Compound  Space group  Functional  Colour CIELAB (L*)
Te17As3Pd6Pt12  Cmc21  ML-r²SCAN  78
intermetallic Ac2AlFe2Ni2  P312, #149  ML-r²SCAN  79
intermetallic Sc5Au4Sn  P4/mmm, #123  ML-r²SCAN  72
intermetallic HfNb4Mg5  P4/mmm, #123  ML-r²SCAN  81
zirconium rhodium oxide Zr7Rh7O16  P-1, #2  ML-r²SCAN  64
Sr2Mg2In6GaIr6  P-6m2, #187  ML-r²SCAN  81
Sc2Ni7Ge2Bi2Ru  Pmma  ML-r²SCAN  78
intermetallic LaIrGa11  C2/m, #12  ML-r²SCAN  87
intermetallic MgNi3In2  P-3m1, #164  ML-r²SCAN  70
intermetallic Ba2InCr  Imm2, #44  ML-r²SCAN  74
intermetallic CrTi8  I4/mmm, #139  ML-r²SCAN  76
intermetallic Ca2PdPt4Bi3  P-4m2, #115  ML-r²SCAN  76
CAu12Zn3  Im-3m, #229  ML-r²SCAN  84
intermetallic Y5CoIn2  Pbam, #55  ML-r²SCAN  75
intermetallic RuInSn  P4/nmm, #129  ML-r²SCAN  73
intermetallic Ni2CuRu  Fm-3m, #225  ML-r²SCAN  87
intermetallic SrMg11Au  C2/m, #12  ML-r²SCAN  92
Y2PdPt3Ga4  P-4m2  ML-r²SCAN  79
Sr2Pa2Ga4Co4Sn5  P-4m2  ML-r²SCAN  77
intermetallic CaPt2Al  Pnma, #62  ML-r²SCAN  79
intermetallic Zr2CuAu3  P4mm, #99  ML-r²SCAN  77
intermetallic ZrRuPdIn  F-43m, #216  ML-r²SCAN  74
intermetallic Ca6MnCu22  Fm-3m, #225  ML-r²SCAN  83
La2GaPtW  R3m  ML-r2SCAN+rVV10  78